Estimates only: a machine-learned model predicted what each named method would give, and no value below is a calculation or measurement. Some random noise has been added.

What does estimated r2SCAN give for the work of adhesion (energy per area to part the interface into relaxed surfaces, leaving the impurity where the energy is lower) of the CuAu(101)/Zr-ended ZrB2(0001) (aluminium diboride structure) interface after the addition of 9.0e14 N atoms per square centimetre (remark: not checked against measurements)? 1.3 J/m².
For the relaxed separation work (lower of the values for leaving the impurity on the film or on the substrate) of Ag(001) on TiC(001) (rock salt structure) with 0.89 ML of Cr where the two meet (remark: this method has passed no lab check, and failed one on pairs that react), estimated r2SCAN+rVV10 yields about 2.62 J/m².
Note that the estimated r2SCAN+rVV10 impurity-modified work of separation for the Sb(0001)/TiO2(110) (rutile structure) junction incorporating 12.5 S atoms per square nanometre (remark: this method failed a lab check: a work of adhesion's change between two substrates) is 0.39 J/m2.
Note that the estimated r2SCAN+rVV10 film-substrate work of separation (including relaxation, with the impurity remaining on the surface where it is more stable) for the Pb(111)-on-Al-ended Ti2AlC(0001) (211 MAX structure) interface carrying P at 0.29 monolayer coverage (remark: this method has passed no lab check, and failed one on pairs that react) is 0.7 J/m2.
For Re(0001)/TaN-ended TaN(11-21) (ε-TaN structure) with 7.6e14 C atoms per square centimetre between film and substrate (remark: this method has passed no lab check, and failed one on pairs that react), the estimated r2SCAN+rVV10 relaxed separation work is 3.3 J/m².
The entry for the Au(111)/SrMoO4(001) (scheelite structure) stack with 1.4e15 atoms/cm² of H between the layers (remark: not checked against measurements) records the estimated r2SCAN interfacial work of separation as about 0.1 J/m2.
Method: estimated r2SCAN; property: impurity-modified work of separation; structure: the interface between Ru(0001) and rutile-type TiO2(110) containing 1.0e15 H atoms per square centimetre (remark: not checked against measurements); value: 0.5 J/m².
What does estimated r2SCAN+rVV10 give for the work of separation after relaxation of a film of In(101) on FeB-type TiSi(001) with Cl at 0.92 monolayer coverage at the interface (remark: this method has passed no lab check, and failed one on pairs that react)? 0.8 J/m².
If estimated r2SCAN+rVV10 is used for Al(111)/B-ended ZrB2(0001) (aluminium diboride structure) with N at 4.9 atoms per nm² between film and substrate (remark: this method has passed no lab check, and failed one on pairs that react), the resulting work of separation is 2.78 J/m².
Q: What is the estimated r2SCAN+rVV10 interfacial work of separation (both surfaces relaxed, impurity retained by the one that binds it more strongly) for V(110) deposited over O at a coverage of 1/4 ML on YOF(0001) (rhombohedral oxyfluoride structure) (remark: this method failed a lab check: a work of adhesion's change between two substrates)? A: about 0.75 J/m².
Using estimated r2SCAN, we find that the separation energy per unit area (after relaxation, impurity kept on the side that minimizes the energy) for Pd(111) in contact with wurtzite-type BeO(10-10) across an interface containing P at 8.5 atoms per nm² (remark: not checked against measurements) is 0.2 J/m².
System: Be(0001)/Ti-ended TiB2(0001) (aluminium diboride structure) with S at 1/4 monolayer coverage between film and substrate (remark: this method has passed no lab check, and failed one on pairs that react); functional: estimated r2SCAN+rVV10; separation energy per unit area (after relaxation, impurity kept on the side that minimizes the energy): about 0.9 J/m².
The predicted work of separation (relaxed, with the impurity staying on whichever surface gives the lower energy) for the Cu(111)/corundum-type Al2O3(0001) interface after the addition of 11.5 Cl atoms per square nanometre (remark: this method failed a lab check: a work of adhesion's change between two substrates), using estimated r2SCAN+rVV10, is 0.64 J/m².
Modelling a film of TiN(001) on rhombohedral perovskite-type LaAlO3(11-20) with O at a coverage of 0.22 ML at the interface (remark: this method failed a lab check: a work of adhesion's change between two substrates) with estimated r2SCAN+rVV10, one finds that the relaxed work of separation is about 2.5 J/m².
Next is Nb(110) on Ta2B(101) (CuAl2 structure) with 11.5 Zr atoms per square nanometre where the two meet (remark: this method has passed no lab check, and failed one on pairs that react), where estimated r2SCAN+rVV10 puts the work of separation after relaxation at 3.4 J/m2.
The short answer is that the estimated r2SCAN+rVV10 relaxed separation energy per unit area for Cu(111) on YTaO4(010) (M′-fergusonite structure) with O at a dose of 1.3e15 cm^-2 trapped beneath the film (remark: this method failed a lab check: a work of adhesion's change between two substrates) is 0.2 J/m².
